Approximate values from a learned model for known or invented materials.

compound; theory; remark; predicted Tauc gap [eV]
amorphous S29Sb20Te51; ML-r2SCAN with HSE06's shift; "a learned potential made the glass; this method failed a lab check"; 0.70
amorphous Se59Al22In13W6 oxide; ML-r2SCAN with HSE06's shift; "a learned potential made the glass; this method failed a lab check"; 4.47
amorphous As31Sb9Te60; ML-r2SCAN with HSE06's shift; "a learned potential made the glass; this method failed a lab check"; 0.62
amorphous Zr79N21 oxide; ML-r2SCAN with HSE06's shift; "a learned potential made the glass; this method failed a lab check"; 4.21
amorphous La0.59Zr0.41OxNy (N/(N+O) = 0.3); ML-r2SCAN with HSE06's shift; "a learned potential made the glass; this method failed a lab check"; 3.27
amorphous As34Sb10Si56; ML-r2SCAN with HSE06's shift; "a learned potential made the glass; this method failed a lab check"; 1.04
amorphous Ge23Se63Sn14; ML-r2SCAN with HSE06's shift; "a learned potential made the glass; this method failed a lab check"; 1.28
amorphous As47Ge27Se26; ML-r2SCAN with HSE06's shift; "a learned potential made the glass; this method failed a lab check"; 0.86